Learned estimates of DFT results for known or invented materials (not calculations)

With ML-r²SCAN with HSE06 band edges, we obtain for GaP(110) covered by CaAg (remark: this method failed a lab check) a Schottky barrier to the conduction band of 1.09 eV.
Calculations on 6H-SiC(0001) covered by Zr3Au with ML-r²SCAN with HSE06 band edges (remark: this method failed a lab check) yield a Schottky barrier to the conduction band of 0.84 eV.
Calculations on AlGaN2(000-1) covered by Rh2Si with ML-r²SCAN with HSE06 band edges (remark: this method failed a lab check) yield a Schottky barrier to the conduction band of 2.04 eV.
With ML-r²SCAN with HSE06 band edges, we obtain for CdSe(0001) covered by NbPd3 (remark: this method failed a lab check) a Schottky barrier to the conduction band of -0.20 eV.
With ML-r²SCAN with HSE06 band edges, we obtain for Cd2SeTe(001) covered by TiAl2 (remark: this method failed a lab check) a Schottky barrier to the conduction band of -0.06 eV.
Calculations on TiNi3 on Si(111), with segregated H with ML-r²SCAN with HSE06 band edges (remark: this method failed a lab check) yield a Schottky barrier to the conduction band of 0.54 eV.
With ML-r²SCAN with HSE06 band edges, we obtain for VPd2 on AlSb(110) (remark: this method failed a lab check) a Schottky barrier to the conduction band of 0.98 eV.
Calculations on Pd on F-terminated diamond(111) with ML-r²SCAN with HSE06 band edges (remark: this method failed a lab check) yield a Schottky barrier to the conduction band of 1.33 eV.